Surrogate-model predictions

Calculations on interstitial Co next to interstitial O in 4H-SiC with ML-HSE06 (remark: shallow levels aren't counted) yield a charge transition level (+1/-1) below the conduction band minimum of 0.97 eV.